Machine-learning estimates, not calculations

* α-SnO, K_Sn-La_Sn complex: surrogate HSE06 (remark: shallow levels aren't counted) 0/-2 ionization level above the VBM 0.61 eV
* m-HfO2, vanadium at an interstitial site adjacent to fluorine on the oxygen site: ML-HSE06 binding energy (positive if they attract) (F_O(0) + vanadium_i(-2) → F_O–vanadium_i(-2)) 0.96 eV
* zinc-blende GaSb in F-43m, B_Ga-Sb_i complex: surrogate HSE06 complex binding energy for total charge +1 0.44 eV
* α-quartz SiO2, nearest-neighbor pair of Lu substituting for Si and an Ag atom occupying a Si site: ML-estimated HSE06 binding energy of the complex formed via Ag_Si(+1) + Lu_Si(0) → Ag_Si–Lu_Si(+1) 1.59 eV